# A fitted model's guesses for possibly hypothetical materials (not calculations)

| Formula | Functional | Remark | Young's modulus E [GPa] |
|---|---|---|---|
| a-LaBaAlZrOx (La:Ba:Al:Zr = 37:29:22:12) | ML-r²SCAN+rVV10 | a learned potential made the glass | 68 |
| Zr–Ni metallic glass (61 at.% Zr and 39 at.% Ni) | ML-r2SCAN | a learned potential made the glass; the modulus is about 15% above a fully relaxed glass's | 77 |
| a-Si3C7 (density 2.341 g/cm³) | ML-r²SCAN+rVV10 | a learned potential made the glass | 192 |
| a-Ta–Ge–As–S (43 at.% Ta, 8 at.% Ge, 10 at.% As and 39 at.% S) | ML-r²SCAN+rVV10 | a learned potential made the glass | 93 |
| amorphous Si64Zn21B15 oxide | ML-r²SCAN+rVV10 | a learned potential made the glass | 55 |
| a-SiGaOx (Si:Ga = 71:29) | ML-r²SCAN+rVV10 | a learned potential made the glass | 63 |
| a-Si-Zr-Y-O-N (cation ratio Si:Zr:Y = 75:16:9, N/(N+O) = 0.55) | ML-r²SCAN+rVV10 | a learned potential made the glass | 152 |
| amorphous As11Mg89 | ML-r²SCAN+rVV10 | a learned potential made the glass | 41.8 |